Predictions of a model fitted to DFT for materials that may not exist:

ML-r2SCAN gives tetragonal lanthanum hafnium oxide LaHf4O6 in P4/mmm a sound velocity v_T (shear mode) of 3.31 km s⁻¹.

ML-r2SCAN+rVV10 gives monoclinic Si4H4CoN2O6Ba2 in C2/c a sound velocity v_T (shear mode) of 2.71 km s⁻¹.

ML-r2SCAN predicts that monoclinic Ca2Ge3Al in Cm has a sound velocity v_T (shear mode) of 2.62 km s⁻¹.

ML-r2SCAN predicts that orthorhombic intermetallic Ag5LiCo6 in Cmmm has a sound velocity v_T (shear mode) of 2.08 km s⁻¹.

ML-r2SCAN predicts that YMgO2F in R3m has a sound velocity v_T (shear mode) of 3.73 km s⁻¹.

ML-r2SCAN gives YScZn4 in P6/mmm a sound velocity v_T (shear mode) of 3.08 km s⁻¹.

ML-r2SCAN+U gives orthorhombic Na4Cr(P2O7)F2 in Imma a sound velocity v_T (shear mode) of 3.31 km s⁻¹.

ML-r2SCAN predicts that hexagonal intermetallic CaLaNi4Zn2 in P-6m2 has a sound velocity v_T (shear mode) of 2.21 km s⁻¹.

ML-r2SCAN gives CrMnRu6 in P4/mmm a sound velocity v_T (shear mode) of 3.59 km s⁻¹.

ML-r2SCAN+rVV10 gives La6AsSe3S2 in P-31m a sound velocity v_T (shear mode) of 2.56 km s⁻¹.

ML-r2SCAN predicts that tetragonal intermetallic Zr3Sc2Pd in I-4m2 has a sound velocity v_T (shear mode) of 2.44 km s⁻¹.

ML-r2SCAN+U gives triclinic Ba2SnHgP4Se14 in P1 a sound velocity v_T (shear mode) of 1.49 km s⁻¹.

ML-r2SCAN+rVV10 gives triclinic Nd6Mg3SnTe4S9 in P-1 a sound velocity v_T (shear mode) of 2.33 km s⁻¹.

ML-r2SCAN gives tetragonal strontium copper uranium oxide Sr2CuUO6 in I4/m a sound velocity v_T (shear mode) of 2.51 km s⁻¹.

ML-r2SCAN gives orthorhombic chromium vanadium silicide CrV2Si3 in Pmc21 a sound velocity v_T (shear mode) of 4.98 km s⁻¹.

ML-r2SCAN+U predicts that monoclinic barium silver aluminum fluoride BaAgAlF7 in Cc has a sound velocity v_T (shear mode) of 2.15 km s⁻¹.

ML-r2SCAN+U predicts that triclinic CoBF6 in P-1 has a sound velocity v_T (shear mode) of 2.44 km s⁻¹.

ML-r2SCAN gives orthorhombic intermetallic Sr4Ga3Mg in Pmm2 a sound velocity v_T (shear mode) of 2.01 km s⁻¹.

ML-r2SCAN gives tetragonal intermetallic ZrCu2Ni12Sn in P4/mmm a sound velocity v_T (shear mode) of 2.99 km s⁻¹.

ML-r2SCAN predicts that MoWS6 in Amm2 has a sound velocity v_T (shear mode) of 2.16 km s⁻¹.

ML-r2SCAN predicts that rhombohedral rhodium gallium nitride Rh2GaN in R-3m has a sound velocity v_T (shear mode) of 2.71 km s⁻¹.

ML-r2SCAN predicts that La7ScCd24N24 in P1 has a sound velocity v_T (shear mode) of 2.28 km s⁻¹.

ML-r2SCAN predicts that tetragonal calcium yttrium platinum oxide CaY2PtO5 in P4/mbm has a sound velocity v_T (shear mode) of 2.35 km s⁻¹.

ML-r2SCAN gives rhombohedral Sr3Sc2Nb2Al2O14 in R3 a sound velocity v_T (shear mode) of 4.25 km s⁻¹.